At the ML-r2SCAN level, Mo in the Ni matrix (T = 600 K) shows a grain boundary segregation free energy of -0.28 eV.

According to ML-r2SCAN, PbTi on amorphous HfO2 with 2 O/nm² between them (remark: a learned potential made the glass; this method failed a lab check) has a metal gate effective work function of 3.80 eV.

At the ML-HSE06 + spin-orbit coupling level, In$_{x}$Ga$_{1-x}$As (x = 0.3125)/Zn$_{x}$Cd$_{1-x}$Te (x = 0.3125), coherently strained to (001)-oriented InP (remark: this method failed a lab check) shows a band offset VBM(In$_{0.3125}$Ga$_{0.6875}$As) − VBM(Zn$_{0.3125}$Cd$_{0.6875}$Te) of -0.20 eV.

At the ML-r2SCAN level, Ca1 Nb3 Ru1 Sb1 (P$\bar{3}$m1, #164) shows an estimated band-gap energy of 0.00 eV.